According to ML-r²SCAN, the a-ZrO2/crystalline V3Nb interface (remark: a learned potential made the glass) has a work of adhesion W_ad for rigid separation of 4.0 J/m².

According to ML-r²SCAN, the a-HfO2/PdRh interface (remark: a learned potential made the glass) has a work of adhesion W_ad for rigid separation of 1.5 J/m².

According to ML-r²SCAN, the a-SiO2/TbSb interface (remark: a learned potential made the glass) has a work of adhesion W_ad for rigid separation of 1.0 J/m².

At the ML-r²SCAN level, the a-ZrO2/Au3Ni interface (remark: a learned potential made the glass) shows a work of adhesion W_ad for rigid separation of 0.8 J/m².

According to ML-r²SCAN, the a-Al2O3/Ru3W interface, interfacial oxygen 2 nm⁻² (remark: a learned potential made the glass) has a work of adhesion W_ad for rigid separation of 1.8 J/m².

At the ML-r²SCAN level, Tl3Ga on amorphous SiO2 (remark: a learned potential made the glass) shows a work of adhesion W_ad for rigid separation of 0.1 J/m².

At the ML-r²SCAN level, the a-ZrO2/crystalline Ti3AlN4 interface, interfacial oxygen 4.5 nm⁻² (remark: a learned potential made the glass) shows a work of adhesion W_ad for rigid separation of 5.3 J/m².

At the ML-r²SCAN level, the a-HfSiO4/MnPb interface (remark: a learned potential made the glass) shows a work of adhesion W_ad for rigid separation of 0.1 J/m².

At the ML-r²SCAN level, the a-ZrO2/crystalline CuTa interface (remark: a learned potential made the glass) shows a work of adhesion W_ad for rigid separation of 3.4 J/m².

At the ML-r²SCAN level, the a-SiO2/crystalline Hf interface (remark: a learned potential made the glass) shows a work of adhesion W_ad for rigid separation of 3.3 J/m².

At the ML-r²SCAN level, crystalline NiMo on amorphous Al2O3 (remark: a learned potential made the glass) shows a work of adhesion W_ad for rigid separation of 2.3 J/m².

At the ML-r²SCAN level, the a-HfO2/crystalline AgIr interface, interfacial oxygen 7 nm⁻² (remark: a learned potential made the glass) shows a work of adhesion W_ad for rigid separation of 2.3 J/m².